Estimated by a model fitted to DFT

According to ML-predicted DFT-r2SCAN, fluorine interstitial migration in rutile titanium dioxide (q=-1) has a migration barrier of 0.48 eV. At the surrogate DFT-HSE06 level, the aluminum–potassium complex (Al_Si–K_i) in diamond cubic silicon shows an association energy for Fermi level in the middle of the gap (energy released on pairing) of 0.58 eV. At the ML-estimated DFT-HSE06 level, diffusion of oxygen-site chlorine via oxygen vacancies in garnet YAG (q=+3) shows a migration barrier of 1.99 eV. At the ML-predicted DFT-HSE06 level, the molybdenum–zinc complex (Mo_Al–Zn_Al) in sapphire (alumina) (remark: shallow levels aren't counted) shows a charge-state transition level (0/-1) under the CBM of 3.25 eV. According to ML-estimated DFT-HSE06, K on Al's site next to Mg on Al's site in wurtzite AlN (P63mc) has an association energy for neutral defects (energy released on pairing) of 0.85 eV. According to ML-DFT-r2SCAN, tantalum interstitial migration in zincblende boron arsenide (q=+1) has a migration barrier of 2.73 eV. At the surrogate DFT-HSE06 level, the phosphorus–copper complex (P_Hf–Cu_i) in monoclinic hafnium oxide shows an association energy for Fermi level in the middle of the gap (energy released on pairing) of 0.74 eV. According to surrogate DFT-HSE06, the vacancy–copper complex (V_Te–Cu_i) in zincblende cadmium telluride has an association energy for neutral defects (energy released on pairing) of 0.61 eV. According to surrogate DFT-HSE06, a complex of substitutional antimony and substitutional vanadium in cubic diamond (carbon) (remark: shallow levels aren't counted) has a charge-state transition level (+2/+1) under the CBM of 4.06 eV. According to ML-DFT-HSE06, the vacancy–chromium complex (V_O–Cr_i) in bixbyite indium oxide (Ia-3, #206) has an association energy for V_O (q = +2) + Cr_i (q = +1) → (V_O-Cr_i) (q = +3) (energy released on pairing) of -0.36 eV. According to ML-estimated DFT-HSE06, the germanium–molybdenum complex (Ge_Si–Mo_C) in 4H-silicon carbide has an association energy for Ge_Si (q = 0) + Mo_C (q = -1) → (Ge_Si-Mo_C) (q = -1) (energy released on pairing) of 0.13 eV. According to ML-DFT-HSE06, O migration by the vacancy mechanism in ZnTe (F-43m) (zinc-blende, on Te's site, paired with a vacancy of Te, charge 0) has a migration barrier of 2.1 eV.